Machine-learning estimates for known or invented materials:

[ML-DFT-r2SCAN] NaCu5As2S8 (space group Pm): mean lattice thermal conductivity with one isotope of each element at 300 K by the Boltzmann equation in r2SCAN = 1.35 W/(m K)
[ML-r2SCAN+rVV10 with HSE06 band edges] Fm-3m YN(100) on Fd-3m La2Hf2O7(110): valence offset (film less substrate) = 2.56 eV
[ML-DFT-r2SCAN] Be14Al7Si3P7N32 (space group Fmm2): shear modulus = 167 GPa
[ML-DFT-r2SCAN] GeLi2Cu3As2 (space group No. 166): estimated band gap = 0.00 eV
[ML-r2SCAN+rVV10] NbAg8Mo7Au16Se32 (space group No. 139): formation energy = -0.20 eV/atom
[ML-r2SCAN+rVV10 with HSE06 band edges] P63/mmc Be(0001) on P63/mmc CuScO2(11-20) (remark: this method failed a lab check): electron barrier = 1.94 eV
[ML-DFT-r2SCAN] SnAlF6 (space group P-1) (remark: without LO-TO splitting): highest zone-center phonon frequency = 632 cm-1
[an ML model of a learned potential] a-Ta0.49Si0.36Al0.09Sr0.06O2.14: density = 4.83 g/cm³
[ML-HSEsol] Sr2Sn6Sb2Se11 (space group No. 4): estimated band gap = 1.12 eV
[ML-DFT-r2SCAN] Pd2Pt2GeSi (space group No. 99): estimated band gap = 0.00 eV
[ML-DFT-r2SCAN] Ag2MnCO2F6 (space group No. 115): static dielectric constant = 7.0
[ML-DFT-r2SCAN] Zr (space group No. 194), Co as a dilute alloying solute: heat of solution from its element = 1.00 eV
[ML-DFT-r2SCAN] RuIrZnGe (ruthenium iridium zinc germanide) (space group No. 216), (110) facet: work function = 4.88 eV
[ML-r2SCAN+rVV10] a-In12Sb88 (remark: a learned potential made the glass): density = 6.21 g/cm³
[ML-DFT-r2SCAN] Sc3Al9TlIn3O24 (space group No. 1): mean linear thermal expansion at 300 K = 5.7 ppm/K
[ML-r2SCAN+rVV10] RuPd2Te6 (ruthenium palladium telluride) (space group No. 162): shear modulus = 29.9 GPa
[ML-r2SCAN+rVV10] a-Bi0.6Pb0.25Si0.15O1.45 (remark: a learned potential made the glass): density = 7.75 g/cm³
[ML-DFT-r2SCAN] a-Zr0.87Ta0.07Zn0.06O1.975 (remark: a learned potential made the glass): static dielectric constant = 23.8
[ML-r2SCAN+rVV10 with HSE06 band edges] rock salt-structured BaO (001)–In (101) interface: electron barrier = 0.90 eV
[ML-r2SCAN with HSE06 band edges] YIr on GaAs(001) (remark: this method failed a lab check): electron barrier = 0.32 eV
[ML-r2SCAN with HSE06's shift] a-Si0.69Ge0.14Na0.14B0.03O1.775 (remark: a learned potential made the glass; this method failed a lab check): estimated Tauc gap = 5.87 eV
[ML-DFT-HSE06] MgZnSe2 (space group Cm), Li on Zn's site (remark: further charges may be stable): transition level above valence band (+1/0) = 0.12 eV
[ML-DFT-r2SCAN] Bi/AlN (000-1) Schottky contact: interface energy = 2.04 J/m²
[ML-DD-RSH-CAM with spin-orbit coupling] SrTiTeO6 (space group No. 149): estimated band gap = 6.03 eV
[ML-DFT-PBEsol] intermetallic GdCu (space group No. 53): phonon-limited resistivity at 300 K = 52 μΩ cm
[ML-r2SCAN+rVV10] a-Al0.6Si0.21Ca0.15Hf0.04O1.55 (remark: a learned potential made the glass): formation energy = -3.23 eV/atom
[ML-DFT-r2SCAN] Ba2Sr3Ca5Si10 (space group Pc): formation energy = -0.55 eV/atom
[ML-HSE06 + SOC] interface of Ga0.9375Al0.0625As with Ga0.5625Al0.4375As, strained to Zn0.3125Cd0.6875Se (001) (remark: this method failed a lab check): hole barrier from the first layer into the second = 0.22 eV
[ML-DFT-r2SCAN] Ba in Ag at 600 K: free energy of segregation to grain boundaries = -1.36 eV
[ML-r2SCAN+rVV10] monolayer PtTe2 on Zn(10-10): unrelaxed work of separation = 0.53 J/m²
[ML-r2SCAN with HSE06 band edges] InTaO4 (indium tantalum oxide) (space group No. 13), W-on-Ta substitution (remark: further charges may be stable): transition level above valence band (+1/0) = 4.02 eV
[ML-DFT-r2SCAN] intermetallic La2Fe3In (space group No. 194) (remark: without LO-TO splitting): highest zone-center phonon frequency = 213 cm-1